Estimates for ideal, clean interfaces

Task: estimate the surrogate r2SCAN+rVV10 result for trigonal dititanium oxide (0001) on rhombohedral indium monoselenide (0001) (remark: this method failed a lab check: work of separation).
Answer: work of separation (WoS) 2.34 J m⁻²

Q: What does surrogate r2SCAN+rVV10 give for cubic strontium selenide (100) on tetragonal CuPN₂(101)?
A: The work of separation (WoS) is 1.63 J m⁻².

Q: What does surrogate r2SCAN+rVV10 give for the gallium(010)/Al-ended vanadium aluminum carbide (0001) (211 MAX structure) interface (remark: this method has passed no lab check, and failed one on pairs that react)?
A: The interfacial cleavage energy is 2.07 J m⁻².

Task: estimate the surrogate r2SCAN+rVV10 result for cubic potassium hydride (100) on tetragonal lanthanum oxychloride (001).
Answer: work of separation (WoS) 0.26 J m⁻²